At the ML-r²SCAN with HSE06's shift level, amorphous Se57In43 (remark: a learned potential made the glass; this method failed a lab check) shows a predicted optical band gap Eg from the Tauc plot of 1.15 eV.

At the ML-r²SCAN+U+rVV10 level, K2Co3V2O8(OH)2 [C2/m] shows an average electron effective mass of 15.0 mₑ.

At the ML-r²SCAN+rVV10 level, Cmcm CaPtO3(110)/Pm-3m TlCl(110) (remark: this method failed a lab check) shows an interface separation energy of 1.25 J/m^2.

At the ML-r2SCAN meta-GGA level, the (110) surface of LaZn8Al4 [I4/mmm] shows a WF of 4.06 eV.

According to ML-r2SCAN meta-GGA, Ba2MgZn3Ga4 [P-4m2] has a B0 of 49.2 GPa.

At the ML-r2SCAN meta-GGA level, the (10-1) surface of Sr2MgMoO6 [P21/c] shows a r2SCAN Ead(CO) of -0.90 eV.

At the ML-r2SCAN meta-GGA level, the Al2VGa4Ni7 (111) surface [P4_332] shows a γ_surf of 1.73 J/m^2.

At the ML-r2SCAN meta-GGA level, Nb16AlGa31 [P3m1] shows a shear modulus μ of 81 GPa.

According to ML-HSE06 hybrid DFT, the TeAsS (001) surface [P2_1/c] (from the bulk band edges) has a VBM depth below vacuum of 5.07 eV.

According to ML-r2SCAN meta-GGA, YPaO4 [P31m] has a high-frequency dielectric constant of 5.12.

At the ML-r²SCAN+rVV10 level, the FeAs2P (001) surface [I-42d] shows a γ_surf of 0.88 J/m^2.

At the ML model of the study of adsorption in HSE06 (starting from r²SCAN's structures) level, the La5Ni5AsSe5S (101) surface [P2/m] shows a HSE06-calculated chlorine adsorption energy ΔE_Cl of -2.05 eV.

According to ML-r2SCAN meta-GGA, CoIr3 [Pmmm] has an intraband plasma frequency of 5.78 eV.

According to ML-r2SCAN meta-GGA, Ba3Mg23Zn6Ga2Ni3Pt3 [Imm2] has a ΔHf of -0.27 eV per atom.

According to ML-r2SCAN meta-GGA, MnZn5 [P-62m] has a B0 of 92 GPa.

According to ML-r²SCAN+rVV10 with HSE06 band edges, the Pm-3m VRh3(100)/P2_1/c HfO2(111) contact (remark: this method failed a lab check) has an n-type Schottky barrier height of 1.78 eV.

According to ML-r2SCAN meta-GGA, a dilute Cu solute in body-centered cubic Ta has a ΔH_sol (elemental solute reference) of 0.69 eV.

According to ML-r²SCAN+rVV10, K7O2I2Br [I4/mmm] has a B0 of 18.7 GPa.

At the ML-r²SCAN+U level, the (10-1) surface of K2Ti4O9 [P21/m] (from the bulk band edges) shows a VBM depth below vacuum of 5.95 eV.

According to ML-r²SCAN with HSE06 band edges, the point defect Mg_Al in alpha-AlAsO4 (in the growth that favours it most) (remark: further charges may be stable) has an E_form (EF at midgap) of 1.41 eV.

According to ML-r²SCAN with HSE06 band edges, the point defect H_i in LuNbO4 [C2/c] (in the growth that favours it most) (remark: further charges may be stable) has an E_form (EF at midgap) of 0.76 eV.

At the ML-r2SCAN meta-GGA level, a dilute Zn solute in fcc In shows a ΔH_sol (elemental solute reference) of 0.40 eV.

At the ML-r2SCAN meta-GGA level, Rb2HgZnF6 [Fm-3m] shows a hole effective mass mh* of 1.09 mₑ.

At the ML-r2SCAN meta-GGA level, Ba2HfSnO6 [P2_1] shows an average electron effective mass of 0.42 mₑ.